ML-r²SCAN+rVV10 with HSE06 band edges predicts that Ni on Zn's site in ZnTe in F-43m (remark: further charges may be stable) has a (-/0) thermodynamic transition level above the valence band edge of 1.11 eV.
ML-HSE06 predicts that P on O's site in HgTaO3 in I4122 (remark: further charges may be stable) has a (-/0) thermodynamic transition level above the valence band edge of 1.83 eV.
ML-r²SCAN+rVV10 predicts that AlSb (111)A deposited on Cu (111), coincidence cell 3 (remark: this method failed a lab check) has a work of separation per unit area of 1.95 J/m^2.
ML-r²SCAN+rVV10 predicts that a neutral O vacancy in Fe2TeO6 in P42/mnm (O-rich) has a defect formation enthalpy ΔHf of 2.78 eV.
ML-r²SCAN predicts that CaZn in Cmcm, orthorhombic has a Drude plasma frequency of 5.20 eV.
ML-HSE06 with spin–orbit coupling gives the In0.3125Al0.6875As0.25Sb0.75/In0.6875Al0.3125As0.75Sb0.25 interface on Al0.5625Ga0.4375Sb(001) (remark: this method failed a lab check) a hole barrier from In0.3125Al0.6875As0.25Sb0.75 into In0.6875Al0.3125As0.75Sb0.25 of 0.11 eV.
ML-r²SCAN predicts that Ba4P2Rh4Zn3 in C2/m, monoclinic has a shear modulus G of 21.4 GPa.
ML-r²SCAN predicts that Au and Pd on each other's sites in Pd4AuSe8 in F-43m (charge: 0) has a formation energy of a close antisite pair of 0.49 eV.